Machine-learning estimates for real and hypothetical materials (not first-principles results).

[ML-r²SCAN with HSE06's shift] amorphous Si81Al19 oxynitride with 61% N (remark: a learned potential made the glass; this method failed a lab check): estimated optical band gap Eg from the Tauc plot = 5.03 eV
[ML-r²SCAN+U+rVV10] LiInCr4S8 (space group F-43m): estimated E_gap = 1.30 eV
[ML-DFT (r2SCAN)] La6Pd17Au2 (space group Cmcm): modulus of elasticity in shear = 36.0 GPa
[ML-r²SCAN+rVV10 with HSE06 band edges] orthorhombic perovskite-type YAlO3(010)–TiN(001) interface: n-type barrier height = 3.10 eV
[ML-DFT (r2SCAN)] Ge in Ni at 850 K: free energy of grain boundary segregation = -0.36 eV
[ML-r²SCAN+rVV10] amorphous Si92Cu8 oxynitride with 40% N (remark: a learned potential made the glass): ρ = 2.77 g/cc
[ML-HSE06 with spin–orbit coupling] junction between Al0.625In0.375Sb and MgTe0.75Se0.25 on a (110) GaSb substrate (remark: this method failed a lab check): valence band offset Ev(first layer) − Ev(second layer) = 1.54 eV
[ML-DFT (r2SCAN)] Ho9Mn6InFe2Co35 (space group R3m, #160): formation energy from the elements = -0.15 eV per atom